Learned estimates of DFT results for possibly hypothetical materials

We ran ML-r2SCAN+rVV10 on MoO₂(100) (P4₂/mnm) grown on TaBO₄(100) (I4₁/amd) and found that its shortest nearest-neighbour distance across the interface is 1.92 Å.

When Fm-3m CaO(100) on I41md NbAs(001) is calculated with ML-r2SCAN+rVV10, the shortest nearest-neighbour distance across the interface is 2.15 Å.

We ran ML-r2SCAN+rVV10 on P63/mmc C(0001) on Pnma Ca2Ge(011) and found that its shortest nearest-neighbour distance across the interface is 2.74 Å.

When NbSe₃(001) (P2₁/m) grown on Bi₁₂SiO₂₀(100) (I23) is calculated with ML-r2SCAN+rVV10, the shortest nearest-neighbour distance across the interface is 1.99 Å.

We ran ML-r2SCAN+rVV10 on P-3m1 BaMg2Sb2(0001) on P63/mmc WS2(0001) and found that its shortest nearest-neighbour distance across the interface is 2.82 Å.

We ran ML-r2SCAN+rVV10 on GeS(100) (Pnma) grown on Cu₃Sn(100) (Pmmn) and found that its shortest nearest-neighbour distance across the interface is 2.51 Å.

When TbN(100) (Fm-3m) grown on Ca₃VN₃(100) (Cmcm) is calculated with ML-r2SCAN+rVV10, the shortest nearest-neighbour distance across the interface is 2.38 Å.

When Pnma CaTiO3(001) on I4/mmm Ba2SnO4(001), fit 2 is calculated with ML-r2SCAN+rVV10, the shortest nearest-neighbour distance across the interface is 2.14 Å.

When Fm-3m Cu(111) on Pm-3m Ti3AlN(100) is calculated with ML-r2SCAN+rVV10, the shortest nearest-neighbour distance across the interface is 2.34 Å.

We ran ML-r2SCAN+rVV10 on LaN(100) (Fm-3m) grown on Zr₅Si₃(10-10) (P6₃/mcm) and found that its shortest nearest-neighbour distance across the interface is 2.14 Å.

When AlO₂H(100) (Pnma) grown on Ba₅Sb₄(001) (Cmce) is calculated with ML-r2SCAN+rVV10, the shortest nearest-neighbour distance across the interface is 2.66 Å.

We ran ML-r2SCAN+rVV10 on Na₂O(110) (Fm-3m) grown on Ca₃SiO(001) (Pnma) and found that its shortest nearest-neighbour distance across the interface is 2.25 Å.

When R-3m Bi(01-15) on I41md NbP(001), fit 2 is calculated with ML-r2SCAN+rVV10, the shortest nearest-neighbour distance across the interface is 2.92 Å.

We ran ML-r2SCAN+rVV10 on Ag₂BaSnS₄(010) (I222) grown on CuGaS₂(110) (I-42d) and found that its shortest nearest-neighbour distance across the interface is 2.27 Å.

We ran ML-r2SCAN+rVV10 on HfSi(001) (Pnma) grown on SrNb₂O₆(010) (P2₁/c) and found that its shortest nearest-neighbour distance across the interface is 1.92 Å.

We ran ML-r2SCAN+rVV10 on Rh(110) (Fm-3m) grown on Bi₂Te₂Se(0001) (R-3m) and found that its shortest nearest-neighbour distance across the interface is 2.57 Å.

When TbTe(100) (Fm-3m) grown on BN(0001) (P6₃/mmc) is calculated with ML-r2SCAN+rVV10, the shortest nearest-neighbour distance across the interface is 3.50 Å.

We ran ML-r2SCAN+rVV10 on TaSe₃(10-1) (P2₁/m) grown on BP(111)B (F-43m) and found that its shortest nearest-neighbour distance across the interface is 2.06 Å.

We ran ML-r2SCAN+rVV10 on TmTl(100) (Pm-3m) grown on Mo(110) (Im-3m) and found that its shortest nearest-neighbour distance across the interface is 2.78 Å.

When Ho(10-10) (P6₃/mmc) grown on ZnAl₂Se₄(100) (I-4), coincidence cell 2 is calculated with ML-r2SCAN+rVV10, the shortest nearest-neighbour distance across the interface is 2.72 Å.

When Pbam Bi2Al4O9(010) on P42/mnm TiO2(110), fit 3 is calculated with ML-r2SCAN+rVV10, the shortest nearest-neighbour distance across the interface is 2.04 Å.

When P63/mmc MoTe2(0001) on Pm-3m YB6(111) is calculated with ML-r2SCAN+rVV10, the shortest nearest-neighbour distance across the interface is 3.02 Å.

We ran ML-r2SCAN+rVV10 on P2/c InNbO4(010) on I41/amd ZrSiO4(100) and found that its shortest nearest-neighbour distance across the interface is 2.11 Å.

We ran ML-r2SCAN+rVV10 on P63/mmc AgAlO2(10-10) on P42/mnm NiF2(110), fit 4 and found that its shortest nearest-neighbour distance across the interface is 1.99 Å.